These calculated values have been blurred a little, so none is exact

Within approximate HSE06, the nearest-neighbour configuration of the S_O substitutional defect and Nb substituting for Hf in monoclinic HfO2 (remark: a level of Nb_Hf–S_O may be missing) is found to have a binding energy with pair and constituents neutral of 0.52 eV.